Estimates, from a fitted model

ML-estimated band gap E_g [eV]:
Ag₃SbSe₄ = 0.71
lanthanum gadolinium oxide [Pnma] = 5.63
Ca2CdN2 = 1.47
SrRu₀.₈₅Ta₀.₁₅TeO₆ = 1.25
Ca₂Ga₀.₁Fe₀.₉ClO₃ = 2.21
Mo₀.₉Sn₀.₁Se₁.₈₂Te₀.₁₆ = 1.15
HoV2BiO8 = 2.64
Cu₄Sb₂I₃ = 1.51
Sr₁.₉₉Ca₀.₀₁NiMoO₆ = 2.09
As₁.₉₂V₀.₀₈PdO₆ = 1.97
Ba₄Si₀.₁₈Ge₂.₈₂S₉Cl₂ = 2.95
Ga₀.₀₁In₀.₉₉P = 1.39
EuCdSnS₄ = 2.22
MgAg₂GeS₄ = 2.73
GaN₀.₈₅Sb₀.₁₅ = 1.47
K₂Bi₈S₁₃ = 1.07